amorphous Hf59Al36La5 oxide
functional: ML-r²SCAN with HSE06's shift
remark: a learned potential made the glass; this method failed a lab check
estimated Tauc gap: 5.68 eV

CaLu2Cr9 (R-3m), (01-12)-oriented surface
functional: ML-DFT-r2SCAN
surface energy: 1.50 J/m2

iron(110) coating on Ti-terminated 312 MAX-structured titanium aluminum carbide 312 (0001)
functional: ML-r²SCAN+rVV10
remark: this method failed a lab check
work of separation: 4.70 J/m²

tantalum nitride (10-11) (P-62m)/K2PtS2(001) junction
functional: ML-r²SCAN+rVV10
remark: this method failed a lab check
work of separation: 0.61 J/m²

PbFe2(PO4)2(OH)2 (C2/m)
functional: ML-r²SCAN+U
remark: without LO-TO splitting
top optical phonon: 3442 cm-1

amorphous Si/Y-doped SrO (20 cation % Si and 4 cation % Y)
functional: an ML model of a learned potential
density: 4.15 g/cm³

Si3Sb4 (P63/m), neutral Si vacancy (VSi), Si-rich
functional: ML-DFT-r2SCAN
defect formation energy: 1.13 eV

CdTa2Cl6 (Pmn21)
functional: ML-DFT-HSE06
estimated band gap: 1.51 eV

CaZnBF7 (P-3)
functional: ML-DFT-r2SCAN
estimated band gap: 6.79 eV

CaSO4 (Pnma)
functional: ML-rev-vdW-DF2
estimated band gap: 6.13 eV

tantalum disilicide (0001)/barium stannate (110) junction
functional: ML-r²SCAN+rVV10
remark: this method failed a lab check
work of separation: 2.25 J/m²

amorphous germanium-silicon-selenium (37 at.% Ge, 25 at.% Si and 38 at.% Se)
functional: ML-DFT-r2SCAN
remark: a learned potential made the glass
static dielectric constant: 14.2

AgPd2Br5 (C2/m)
functional: ML-DFT-r2SCAN
mean electron mass: 1.33 m_e

Er3O4F (Cmcm)
functional: ML-HSE06, on the structure from r²SCAN
electronic permittivity in HSE06: 3.19

ZrGa5Hg6Te9I9 (Pmn21)
functional: ML-DFT-r2SCAN
electronic permittivity by r2SCAN: 6.91

Ca2LaZn (I4/mmm)
functional: ML-r²SCAN+rVV10
estimated band gap: 0.00 eV